Estimates for ideal, clean interfaces

| compound | functional | remark | result |
|---|---|---|---|
| Pnma Ni2Si(101) on Pbcn W2C(010) | ML-predicted r2SCAN+rVV10 | - | work of separation (WoS) 4.6 J/m2 |
| Re (10-11) grown on Zr5Te4 (110) | ML-predicted r2SCAN+rVV10 | - | work of separation (WoS) 2.2 J/m2 |
| InP (111)A grown on ZnSe (111)B | ML-predicted r2SCAN+rVV10 | - | work of separation (WoS) 1.8 J/m2 |
| tetragonal BaTiO3 (100) grown on Th2N2Te (102) | ML-predicted r2SCAN+rVV10 | - | work of separation (WoS) 2 J/m2 |
| Pd2Ge (11-21) grown on Sn (100) | ML-predicted r2SCAN+rVV10 | - | work of separation (WoS) 1.7 J/m2 |
| I41md NbAs(001) on I41/amd Mo2N(101) | ML-predicted r2SCAN+rVV10 | - | work of separation (WoS) 4.7 J/m2 |
| Hf3Te2 (001) grown on RbAlF4 (100) | ML-predicted r2SCAN+rVV10 | this method failed a lab check: work of separation | work of separation (WoS) 0.2 J/m2 |
| Ti5Se4 (100) grown on Ti2C (110) | ML-predicted r2SCAN+rVV10 | - | work of separation (WoS) 2 J/m2 |
| ZrNi3 (0001) grown on V6C5 (0001) | ML-predicted r2SCAN+rVV10 | - | work of separation (WoS) 4.8 J/m2 |
| F-43m BAs(110) on P42/mnm MgSb2O6(001) | ML-predicted r2SCAN+rVV10 | - | work of separation (WoS) 2.7 J/m2 |
| TiB2 (0001) grown on MoSi2 (110) | ML-predicted r2SCAN+rVV10 | - | work of separation (WoS) 5.2 J/m2 |
| BaNb4O6 (001) grown on TiO (201) | ML-predicted r2SCAN+rVV10 | - | work of separation (WoS) 2 J/m2 |
| Pb (110) grown on Ti3B4 (001) | ML-predicted r2SCAN+rVV10 | - | work of separation (WoS) 2.1 J/m2 |
| NiSi (001) grown on NbB2 (10-11) | ML-predicted r2SCAN+rVV10 | - | work of separation (WoS) 2.7 J/m2 |
| P63/mmc Ti2AlC(0001) on Fm-3m PbSe(100) | ML-predicted r2SCAN+rVV10 | this method failed a lab check: work of separation | work of separation (WoS) 3.1 J/m2 |
| ZnGa2O4 (100) grown on RbH (100) | ML-predicted r2SCAN+rVV10 | - | work of separation (WoS) 1.4 J/m2 |
| hexagonal MoTe2 (0001) grown on BaGeF6 (11-20) | ML-predicted r2SCAN+rVV10 | - | work of separation (WoS) 0.2 J/m2 |
| P-3m1 Sb2Te(0001) on Pm-3m TbMg(100) | ML-predicted r2SCAN+rVV10 | - | work of separation (WoS) 2.5 J/m2 |
| RuAl (100) grown on MoC (11-20) | ML-predicted r2SCAN+rVV10 | - | work of separation (WoS) 5.2 J/m2 |
| SnS2 (0001) grown on HfPdSn (110) | ML-predicted r2SCAN+rVV10 | - | work of separation (WoS) 1.8 J/m2 |
| Ag (111) grown on CdP2 (110) | ML-predicted r2SCAN+rVV10 | this method failed a lab check: work of separation | work of separation (WoS) 1.1 J/m2 |
| K (100) grown on Ni3Ge (100) | ML-predicted r2SCAN+rVV10 | - | work of separation (WoS) 1.3 J/m2 |
| TaSi2 (0001) grown on rhombohedral Ga2O3 (01-12) | ML-predicted r2SCAN+rVV10 | this method failed a lab check: work of separation | work of separation (WoS) 2 J/m2 |
| Ag (001)/MgSiN2 (100) (β-NaFeO2 structure) | ML-predicted r2SCAN+rVV10 | this method failed its lab check | interfacial cleavage energy 1.3 J/m2 |
| TiSi2 (111) [Fddd] grown on TaN (11-20) [P-6m2] | ML-predicted r2SCAN+rVV10 | - | work of separation (WoS) 3 J/m2 |
| Na(110) on B-ended Mo2B(001) (CuAl2 structure) | ML-predicted r2SCAN+rVV10 | this method has passed no lab check, and failed one on pairs that react | interfacial cleavage energy 1.6 J/m2 |
| LuMg (100) grown on Ti2O3 (0001) | ML-predicted r2SCAN+rVV10 | - | work of separation (WoS) 2.5 J/m2 |
| BiTi8O7 (010) grown on TiB (101) | ML-predicted r2SCAN+rVV10 | - | work of separation (WoS) 3.3 J/m2 |
| Cu (100) grown on GaP (110) | ML-predicted r2SCAN+rVV10 | this method failed a lab check: work of separation | work of separation (WoS) 1.8 J/m2 |
| Ni3S2 (01-12) grown on Bi2MgO6 (110) | ML-predicted r2SCAN+rVV10 | this method failed a lab check: work of separation | work of separation (WoS) 3.1 J/m2 |
| YAlO3 (110) grown on SrCaGe (100) | ML-predicted r2SCAN+rVV10 | - | work of separation (WoS) 1.5 J/m2 |
| NbPd3 (112) grown on Zr3AlN (001) | ML-predicted r2SCAN+rVV10 | - | work of separation (WoS) 3.7 J/m2 |